ML estimates

crystal	space group	method	remark	result
Sr2YBeF9	Pbam	ML-GW (G₀W₀@HSE06)	-	predicted Eg 11.26 eV
non-crystalline Sb–Se (45 at.% Sb and 55 at.% Se)	-	ML-HSE06 hybrid DFT	a learned potential made the glass	predicted Eg excluding tail states 1.69 eV
In0.5625Al0.4375As0.6875Sb0.3125/Hg0.25Mg0.75S0.3125Se0.6875, pseudomorphic on InAs(001)	-	ML-HSE06 + spin-orbit coupling	this method failed a lab check	ΔEc (Hg0.25Mg0.75S0.3125Se0.6875 relative to In0.5625Al0.4375As0.6875Sb0.3125) -0.06 eV
a-Ca–Ti–Mg–B (62 at.% Ca, 24 at.% Ti, 7 at.% Mg and 7 at.% B)	-	ML-r2SCAN meta-GGA	a learned potential made the glass	E_form 0.13 eV per atom
P31c Si3N4(10-10) on Pnma LaGaO3(100)	-	ML-r2SCAN+rVV10 with HSE06 band edges	-	ΔEv (Si3N4 relative to LaGaO3) 2.25 eV
CuSe2(001)/YPtSb(110)	-	ML-r2SCAN+rVV10 with HSE06 band edges	this method failed a lab check	n-type Schottky barrier 0.77 eV
In0.125Al0.875N/In0.1875Al0.8125N, pseudomorphic on AlN(0001)	-	ML-HSE06 + spin-orbit coupling	this method failed a lab check	ΔEc (In0.1875Al0.8125N relative to In0.125Al0.875N) -0.36 eV
Ti4Cr3Al5	Amm2	ML-r2SCAN meta-GGA	-	plasma frequency 1.60 eV
(100)-oriented CaSnF6 surface	P42/mcm	ML-r2SCAN+rVV10	-	specific surface energy 0.45 J/m2
Fd-3m HfMo2(110) on Pm-3m VRh3(110), fit 3	-	ML-r2SCAN+rVV10	this method failed a lab check	work of separation 5.64 J/m2
Ru2HfNb	I4/mmm	ML-r2SCAN meta-GGA	-	predicted Eg 0.00 eV
MnSn2VO8	Cmmm	ML-HSE06 hybrid DFT	-	high-frequency dielectric constant 5.26
C20H26N4	P-1	ML-r2SCAN+rVV10	-	electron effective mass m* 4.5 m0
(001)-oriented K7Se4 surface	P21212	an ML model of the study of adsorption in HSE06 (starting from r2SCAN+rVV10's structures)	-	CO adsorption energy (HSE06) -0.31 eV
La2AuAl8	P4/mmm	ML-r2SCAN meta-GGA	-	G-modulus 54 GPa
amorphous Fe61Si34Y5 oxide	-	ML-r2SCAN with HSE06's shift	a learned potential made the glass; this method failed a lab check	predicted Tauc band gap 4.27 eV